# Neural-network predictions (not calculations)

(130) Mo<sub>3</sub>RhB<sub>3</sub> surface in Cmcm, no. 63
functional: ML-r²SCAN
hydrogen adsorption energy calculated with the r²SCAN functional: -0.98 eV

(110) Pb<sub>4</sub>Ta<sub>6</sub>Ni<sub>19</sub> surface in I23, no. 197
functional: ML-RPBE
H adsorption energy (RPBE): -0.66 eV

NiGeO3 in R-3, (10-10) surface
functional: ML-r²SCAN
hydrogen adsorption energy calculated with the r²SCAN functional: -0.19 eV

(110) Te<sub>2</sub>W<sub>3</sub>O<sub>12</sub> surface in Cmm2, no. 35
functional: ML-RPBE
CO adsorption energy (RPBE): -0.44 eV